# ML estimates for real and hypothetical materials (not calculations)

Calculations on a-Zr0.77La0.13Si0.1O1.935 with ML-r2SCAN (remark: a learned potential made the glass) yield a static relative permittivity of 21.9.

With ML-r2SCAN, we obtain for amorphous Nb59Ni41 oxide (remark: a learned potential made the glass) a static relative permittivity of 20.0.

Calculations on a-La0.69Te0.31O1.655 with ML-r2SCAN (remark: a learned potential made the glass) yield a static relative permittivity of 20.5.

Calculations on a-S5Sb37Se16Te42 with ML-r2SCAN (remark: a learned potential made the glass) yield a static relative permittivity of 41.6.

With ML-r2SCAN, we obtain for a-In0.79Zn0.12Si0.09O1.485 (remark: a learned potential made the glass) a static relative permittivity of 14.9.

With ML-r2SCAN, we obtain for a-Y0.53Si0.28Ti0.14Zr0.05O1.735 (remark: a learned potential made the glass) a static relative permittivity of 15.1.

Calculations on amorphous O61Al28Si11 oxynitride with 50% N with ML-r2SCAN (remark: a learned potential made the glass) yield a static relative permittivity of 9.0.

Calculations on a-H0.44B0.21N0.2Si0.15 (density 2.492 g/cm³) with ML-r2SCAN (remark: a learned potential made the glass) yield a static relative permittivity of 9.0.

Calculations on a-Al0.36Mg0.33Hf0.18La0.13O1.425 with ML-r2SCAN (remark: a learned potential made the glass) yield a static relative permittivity of 13.5.

With ML-r2SCAN, we obtain for a-Si0.57P0.43O2.215 (remark: a learned potential made the glass) a static relative permittivity of 4.30.

With ML-r2SCAN, we obtain for a-Si0.67La0.15B0.11Zn0.07OxNy (N/(N+O) = 0.5) (remark: a learned potential made the glass) a static relative permittivity of 9.9.

With ML-r2SCAN, we obtain for a-Si0.51B0.38Ge0.11O1.81 (remark: a learned potential made the glass) a static relative permittivity of 3.82.

Calculations on a-Ge13Sb11Si8Te68 with ML-r2SCAN (remark: a learned potential made the glass) yield a static relative permittivity of 26.1.

Calculations on a-Si0.67Al0.33OxNy (N/(N+O) = 0.11) with ML-r2SCAN (remark: a learned potential made the glass) yield a static relative permittivity of 5.43.

With ML-r2SCAN, we obtain for amorphous Hf81Ni19 oxide (remark: a learned potential made the glass) a static relative permittivity of 18.9.

Calculations on a-As16Ge61Se11Te12 with ML-r2SCAN (remark: a learned potential made the glass) yield a static relative permittivity of 23.8.

With ML-r2SCAN, we obtain for a-Sn0.51Sr0.18Zn0.16Si0.15O1.66 (remark: a learned potential made the glass) a static relative permittivity of 12.5.

Calculations on a-Hf0.53Si0.22Y0.19Mg0.06O1.845 with ML-r2SCAN (remark: a learned potential made the glass) yield a static relative permittivity of 14.7.

Calculations on amorphous Y73Ca27 oxynitride with 15% N with ML-r2SCAN (remark: a learned potential made the glass) yield a static relative permittivity of 18.1.

Calculations on non-crystalline Hf₂₀.₅Al₈.₃La₇.₂O₆₄.₁ with ML-r2SCAN (remark: a learned potential made the glass) yield a static relative permittivity of 18.2.

With ML-r2SCAN, we obtain for a-N0.67Si0.3H0.03 (density 2.860 g/cm³) (remark: a learned potential made the glass) a static relative permittivity of 6.79.

With ML-r2SCAN, we obtain for a-Si0.52Na0.28P0.12Bi0.08O1.6 (remark: a learned potential made the glass) a static relative permittivity of 6.06.

Calculations on a-Zr0.79Hf0.12Ta0.09O2.045 with ML-r2SCAN (remark: a learned potential made the glass) yield a static relative permittivity of 23.3.

Calculations on a-Ge24S43Se33 with ML-r2SCAN (remark: a learned potential made the glass) yield a static relative permittivity of 6.24.

Calculations on a-Y0.49Si0.42B0.09O1.71 with ML-r2SCAN (remark: a learned potential made the glass) yield a static relative permittivity of 10.7.

With ML-r2SCAN, we obtain for a-Ge52In17Se31 (remark: a learned potential made the glass) a static relative permittivity of 25.8.

Calculations on a-Hf0.79Zr0.17Mg0.04OxNy (N/(N+O) = 0.27) with ML-r2SCAN (remark: a learned potential made the glass) yield a static relative permittivity of 23.3.

With ML-r2SCAN, we obtain for amorphous Ga43Zn42Sb15 oxide (remark: a learned potential made the glass) a static relative permittivity of 12.8.

With ML-r2SCAN, we obtain for amorphous Nb86W9In5 oxide (remark: a learned potential made the glass) a static relative permittivity of 21.3.

With ML-r2SCAN, we obtain for a-Zn0.49Ge0.3Ta0.21O1.615 (remark: a learned potential made the glass) a static relative permittivity of 12.8.

With ML-r2SCAN, we obtain for amorphous In42Ga41Zn17 oxide (remark: a learned potential made the glass) a static relative permittivity of 13.9.

Calculations on a-Al0.73Ti0.14Y0.13O1.57 with ML-r2SCAN (remark: a learned potential made the glass) yield a static relative permittivity of 12.0.